Approximate values: calculated results with some random noise added.

The table lists the approximate r2SCAN energy change on moving the impurity from bulk germanium to the interface for Sb in place of Ge or Si at the interface of Si0.5Ge0.5 on Ge(001) (1.55×10¹⁴ per cm²) (remark: the alloy is an ordered stand-in) as -0.1 eV.
The value we adopt for the approximate r2SCAN interface segregation energy with respect to a bulk-like site in InP of As- or P-site Bi at the In0.5Ga0.5As-on-InP(001) interface (areal density 0.72 × 10¹⁴ cm⁻²) is -0.04 eV.
The interface segregation energy with respect to a bulk-like site in InP that approximate HSE06 assigns to Se in place of As or P at the interface of In0.5Ga0.5As on InP(001) (1.43×10¹⁴ per cm²) is -0.03 eV.
Applied to Ge substituting for Al, Ga or In at the In0.5Al0.5P/In0.5Ga0.5P(001) interface (areal density 1.55 × 10¹⁴ cm⁻²), approximate r2SCAN gives the interface segregation energy with respect to a bulk-like site in In0.5Al0.5P as 0.02 eV.
Going by approximate HSE06, the energy change on moving the impurity from bulk silicon to the interface for Ge on (001) Si with Sb substitution for either Ge or Si at the interface (areal density 1.69 × 10¹⁴ cm⁻²) should be 0.04 eV.
In approximate r2SCAN, the interface segregation energy with respect to a bulk-like site in GaAs associated with Li_i at the GaAs/Ge(001) heterointerface (areal density 1.55 × 10¹⁴ cm⁻²) is about -0.21 eV.
The table lists the approximate r2SCAN interface segregation energy with respect to a bulk-like site in InP for interstitial F at the In0.5Al0.5As/InP(001) interface (areal density 0.72 × 10¹⁴ cm⁻²) as about -0.45 eV.
Note that the approximate r2SCAN interface segregation energy with respect to a bulk-like site in In0.5Al0.5As for Al- or In-site Ga at the In0.5Al0.5As-on-InP(001) interface (areal density 0.72 × 10¹⁴ cm⁻²) is about 0.0 eV.
With exchange and correlation described by approximate r2SCAN, the energy change on moving the impurity from bulk silicon to the interface for Ge on (001) Si with Al substitution for either Ge or Si at the interface (areal density 0.84 × 10¹⁴ cm⁻²) is -0.63 eV.
